Estimates, from a fitted model

For each compound: ML-estimated band gap [electron volts]; ML-estimated melting point [K]
BaSb0.85Nb3.15O11 | 3.21 1640
Mg3S2I2 | 4.23 1197
BaCo2Ge2O7 (C2/c) | 2.86 1656
KGeI3 | 1.85 625
BaZnSnSe4 | 2.28 1251
NaYbIn2S6 | 1.69 1229
V4N6O | 0.76 1657
AgCaF3 (Pm-3m) | 5.17 1138
NaZn2GaO4 | 3.63 1717
KAuBr3 | 1.49 667
Ca3NCl3 | 3.61 1313
TlSb3Se5 | 0.99 820
EuBi4S7 | 0.85 1198
Ba2HoGaS5 | 3.05 1634
Ta3Ge2SbSe12 | 1.00 1196
In12Ag3Sb4As9 | 0.28 887
Cs2LiYbBr6 | 3.33 939
CuSe4W | 0.89 1019
Li2Ge2Se5 | 2.14 820
Na2Al2Se5 | 2.72 886
Na2SnMo3O12 | 3.60 1100
Rb2TeBr3.64Cl2.36 | 2.16 910
RbPr0.05Sm0.95Se2 | 2.85 1671
YV2AsO8 | 2.75 1629